Neural-network predictions for possibly hypothetical materials (not calculations)

Q: What does ML-r2SCAN meta-GGA give for RbPuF₆ (space group R3̄, no. 148)?
A: The predicted least direct gap is 1.8 eV.

Task: estimate the ML-r2SCAN meta-GGA result for Sr2PdO4 (space group Pbam).
Answer: predicted least direct gap 1.0 eV

Q: What does ML-HSE06 hybrid DFT give for C₁₀H₁₀Se₈ (space group P1̄, no. 2)?
A: The predicted least direct gap is 2.1 eV.

Q: What does ML-r²SCAN+rVV10 give for Cs₂PbI₃F (space group Immm, no. 71)?
A: The predicted least direct gap is 2.4 eV.

Q: What does ML-HSE06 hybrid DFT give for Li₂SnGeP₂ (space group P3m1, no. 156)?
A: The predicted least direct gap is 1.6 eV.

Task: estimate the ML-GW (G₀W₀@r²SCAN) result for WN2 (space group P-6m2).
Answer: predicted least direct gap 1.9 eV

Task: estimate the ML-HSE06 hybrid DFT result for As₂OF₈ (space group C2/m, no. 12).
Answer: predicted least direct gap 5.3 eV

Q: What does ML-r2SCAN meta-GGA give for ScNbO4 (space group Pnna)?
A: The predicted least direct gap is 4.0 eV.

Task: estimate the ML-HSE06 hybrid DFT result for P₄ON₆ (space group Pc, no. 7).
Answer: predicted least direct gap 6.1 eV

Q: What does ML-DFT (PBEsol) give for AlSnO3 (space group P-31m)?
A: The predicted least direct gap is 2.3 eV.

Q: What does ML-HSE06 hybrid DFT give for Zr₂SrSe₅ (space group Cm, no. 8)?
A: The predicted least direct gap is 1.2 eV.

Task: estimate the ML-HSE06 hybrid DFT result for NpSnS₄ (space group C2/m, no. 12).
Answer: predicted least direct gap 1.3 eV

Q: What does ML-HSE06 hybrid DFT give for Zn₃Sr₂S₅ (space group C2, no. 5)?
A: The predicted least direct gap is 3.3 eV.

Q: What does ML-r2SCAN meta-GGA give for Sr3Al6Te3W2O24 (space group R3m)?
A: The predicted least direct gap is 3.5 eV.

Task: estimate the ML-HSE06 hybrid DFT result for CsSnGeZrP3 (space group C2/m).
Answer: predicted least direct gap 1.0 eV

Task: estimate the ML-HSE06 hybrid DFT result for Cu₃NbTeSe₃ (space group R3m, no. 160).
Answer: predicted least direct gap 2.5 eV

Task: estimate the ML-r2SCAN meta-GGA result for K4FeNbSi2O9(O2) (space group Pm).
Answer: predicted least direct gap 0.8 eV

Task: estimate the ML-r²SCAN+rVV10 result for C₁₆H₁₅FO₃S (space group P1̄, no. 2).
Answer: predicted least direct gap 3.5 eV

Q: What does ML-r2SCAN meta-GGA give for Sr₃LaV₃O₁₂ (space group Cm, no. 8)?
A: The predicted least direct gap is 3.8 eV.

Q: What does ML-r²SCAN+rVV10 give for CaIn₂Si₂As₄ (space group P1̄, no. 2)?
A: The predicted least direct gap is 0.8 eV.

Q: What does ML-HSE06 hybrid DFT give for Ba₇Sn(BO₃)₆ (space group R3̄, no. 148)?
A: The predicted least direct gap is 5.5 eV.

Task: estimate the ML-r²SCAN+rVV10 result for ScTaS₄ (space group P1̄, no. 2).
Answer: predicted least direct gap 1.0 eV

Q: What does ML-HSE06 hybrid DFT give for RbCrGeCl₆ (space group P312, no. 149)?
A: The predicted least direct gap is 3.2 eV.

Task: estimate the ML-HSE06 hybrid DFT result for LiAgNpS3 (space group P21/m).
Answer: predicted least direct gap 1.9 eV